These calculated values have been blurred a little, so none is exact

- CdTe, H_i–H_i center: approximate hybrid DFT (HSE06) binding energy (positive if they attract) (H_i(-1) + H_i(+1) → H_i–H_i(0)) 2.85 eV
- ZrSiO4 (I41/amd), interstitial H next to interstitial H: approximate hybrid DFT (HSE06) binding energy (positive if they attract) (Fermi level at the host's own trapped electron's level) -0.81 eV
- theta-Al2O3, F_O–N_O center: approximate hybrid DFT (HSE06) binding energy (positive if they attract) (between neutral defects) 4.77 eV
- GaN, H_i–H_i center: approximate hybrid DFT (HSE06) binding energy (positive if they attract) (H_i(-1) + H_i(+1) → H_i–H_i(0)) 1.75 eV
- monoclinic HfO2 (P2_1/c), Ti_Hf–O_i center: approximate hybrid DFT (HSE06) binding energy (positive if they attract) (Ti_Hf(-1) + O_i(-2) → Ti_Hf–O_i(-3)) 0.36 eV
- HfZrO4 (Pc), Sc_Hf–Si_Hf center, ordered alloy: approximate hybrid DFT (HSE06) binding energy (positive if they attract) (between neutral defects) 0.8 eV
- CuAu-I ordered InGaAs2, C_As–Sn_In center, ordered alloy: approximate hybrid DFT (HSE06) binding energy (positive if they attract) (Fermi level at the valence band's top) -0.02 eV
- Si, Au_Si–C_Si center: approximate hybrid DFT (HSE06) binding energy (positive if they attract) (Fermi level at the conduction band's bottom) 0.64 eV
- β-SiC, Al_Si–P_Si center: approximate hybrid DFT (HSE06) (remark: Al_Si(0) may not be converged) binding energy (positive if they attract) (Fermi level at the valence band's top) 0.24 eV
- zinc-blende ZnS (F-43m), Na on Zn's site next to a vacancy of S: approximate hybrid DFT (HSE06) binding energy (positive if they attract) (between neutral defects) 2.29 eV
- α-quartz SiO2 (P3_221), F_O–H_i center: approximate hybrid DFT (HSE06) binding energy (positive if they attract) (F_O(-1) + H_i(-1) → F_O–H_i(-2)) -0.58 eV
- AlN, v_N–H_i center: approximate hybrid DFT (HSE06) binding energy (positive if they attract) (v_N(-1) + H_i(-1) → v_N–H_i(-2)) 0.12 eV